Estimated by a model fitted to DFT

## P4/mmm TiAl(001) on P-3m1 Sb2Te(0001)
estimated r²SCAN+rVV10 results
interfacial work of separation: 2.67 J m-2

## tetragonal PdSe(001) on a monoclinic Al2O3(100) substrate
estimated r²SCAN+rVV10 results
interfacial work of separation: 0.45 J m-2

## α-Th(110) on an orthorhombic GeSe(100) substrate
estimated r²SCAN+rVV10 results
remark: this method failed a lab check: work of separation
interfacial work of separation: 2.48 J m-2

## face-centered cubic Ag(110) on a trigonal BeF2(10-10) substrate
estimated r²SCAN+rVV10 results
remark: this method failed a lab check: work of separation
interfacial work of separation: 0.46 J m-2

## cubic HfC(100) on a face-centered cubic Ni(100) substrate
estimated r²SCAN+rVV10 results
interfacial work of separation: 3.09 J m-2

## Fd-3m LuRh2(111) on Fm-3m CoSi2(111)
estimated r²SCAN+rVV10 results
interfacial work of separation: 4.36 J m-2

## AuCu3-type TmIn3(111) on a tetragonal ZnGeAs2(101) substrate
estimated r²SCAN+rVV10 results
remark: this method failed a lab check: work of separation
interfacial work of separation: 1.13 J m-2

## hexagonal NbN(10-10) on a rhombohedral RbTbS2(10-14) substrate
estimated r²SCAN+rVV10 results
remark: this method failed a lab check: work of separation
interfacial work of separation: 0.69 J m-2

## P-3m1 Sc2C(01-11) on Pmn21 Cu2CdSiSe4(010)
estimated r²SCAN+rVV10 results
remark: this method failed a lab check: work of separation
interfacial work of separation: 1.67 J m-2

## tetragonal MoO2(101) on an orthorhombic CuTe(001) substrate
estimated r²SCAN+rVV10 results
interfacial work of separation: 0.6 J m-2

## Cr(110)–BiOCl(001) interface
estimated r²SCAN+rVV10 results
remark: this method failed a lab check: a work of adhesion's change between two substrates
interfacial work of separation: 1.22 J m-2

## fcc Rh(110) on a C49 ZrSi2(001) substrate
estimated r²SCAN+rVV10 results
interfacial work of separation: 4.75 J m-2

## bcc K(111) on a tetragonal MoO2(100) substrate
estimated r²SCAN+rVV10 results
interfacial work of separation: 1.56 J m-2

## Ag(111)–Ti-terminated Ti3AlC2(0001) interface
estimated r²SCAN+rVV10 results
remark: this method has passed no lab check, and failed one on pairs that react
interfacial work of separation: 3.29 J m-2

## cubic GaP(100) on a tetragonal AlInP2(001) [zincblende (100)] substrate
estimated r²SCAN+rVV10 results
interfacial work of separation: 2 J m-2

## tetragonal Ga2AsP(100) [zincblende (110)] on a cubic KBr(100) substrate
estimated r²SCAN+rVV10 results
interfacial work of separation: 0.24 J m-2